Machine-learning estimates, not calculations

{"formula": "theta-aluminium oxide", "case": "C_{i}-As_{O} pair", "xc": "surrogate HSE06 hybrid DFT", "binding energy (positive if they attract) (As_O(-1) + C_i(-1) → As_O–C_i(-2)) [eV]": 0.13}
{"formula": "rhombohedral lanthanum aluminum oxide", "sg": "R-3c, #167", "case": "Zn_{La}-Na_{La} pair", "xc": "ML-HSE06 hybrid DFT", "remark": "shallow levels aren't counted", "transition level above valence band (-1/-2) [eV]": 0.91}
{"formula": "HfO2", "sg": "Pca21", "case": "As on Hf's site next to Sr on Hf's site", "xc": "ML-HSE06 hybrid DFT", "binding energy (positive if they attract) (between neutral defects) [eV]": 3.25}
{"formula": "beta-trisilicon tetranitride", "sg": "P63/m, #176", "case": "P_{N}-P_{N} pair", "xc": "estimated HSE06 hybrid DFT", "remark": "shallow levels aren't counted", "transition level above valence band (0/-2) [eV]": 5.02}
{"formula": "4H-carborundum", "sg": "P63mc, #186", "case": "O_{C}-Nb_{C} pair", "xc": "estimated HSE06 hybrid DFT", "binding energy (positive if they attract) (Nb_C(-1) + O_C(0) → Nb_C–O_C(-1)) [eV]": 1.43}
{"formula": "beta-gallia", "case": "Mo_{Ga}-Cl_{O} pair", "xc": "estimated HSE06 hybrid DFT", "remark": "shallow levels aren't counted", "transition level above valence band (+4/+3) [eV]": 1.02}
{"formula": "zinc-blende ZnS", "case": "vacancy-assisted diffusion of substitutional germanium on zinc sites, neutral charge state", "xc": "ML-r2SCAN meta-GGA", "migration barrier [eV]": 1.8}
{"formula": "c-boron monoarsenide", "case": "As_{i}-F_{As} pair", "xc": "ML-HSE06 hybrid DFT", "binding energy (positive if they attract) (Fermi level at mid-gap) [eV]": 2.87}
{"formula": "diamond cubic elemental silicon", "case": "Cu_{i}-Se_{Si} pair", "xc": "estimated HSE06 hybrid DFT", "binding energy (positive if they attract) (Fermi level at the valence band's top) [eV]": -0.68}
{"formula": "baddeleyite (zirconium oxide)", "case": "Zn_{Zr}-N_{O} pair", "xc": "ML-HSE06 hybrid DFT", "remark": "shallow levels aren't counted", "transition level below conduction band (+1/0) [eV]": 2.77}
{"formula": "alpha-quartz silicon dioxide", "case": "Sn_{Si}-I_{O} pair", "xc": "surrogate HSE06 hybrid DFT", "remark": "shallow levels aren't counted", "transition level above valence band (+1/0) [eV]": 4.63}
{"formula": "w-aluminium nitride", "case": "N_{i}-Be_{Al} pair", "xc": "estimated HSE06 hybrid DFT", "binding energy (positive if they attract) (Be_Al(-1) + N_i(0) → Be_Al–N_i(-1)) [eV]": 0.94}
{"formula": "indium gallium zinc oxide", "sg": "P2/m, #10", "case": "Si_{Ga}-Ag_{In} pair, ordered arrangement of the alloy atoms", "xc": "ML-HSE06 hybrid DFT", "binding energy (positive if they attract) (Ag_In(+1) + Si_Ga(+1) → Ag_In–Si_Ga(+2)) [eV]": -0.05}
{"formula": "rutile germanium oxide", "case": "Be_{i}-Sb_{Ge} pair", "xc": "ML-predicted HSE06 hybrid DFT", "binding energy (positive if they attract) (Sb_Ge(+1) + Be_i(+2) + 2 e⁻ → Sb_Ge–Be_i(+1)) [eV]": 0.02}
{"formula": "alpha-gallium(III) nitride", "case": "Na_{i}-C_{N} pair", "xc": "ML-estimated HSE06 hybrid DFT", "binding energy (positive if they attract) (C_N(0) + Na_i(+1) → C_N–Na_i(+1)) [eV]": 0.2}
{"formula": "diamond-cubic germanium", "sg": "Fd-3m, #227", "case": "H_{i}-C_{i} pair", "xc": "ML-HSE06 hybrid DFT", "remark": "shallow levels aren't counted", "transition level above valence band (0/-1) [eV]": 0.53}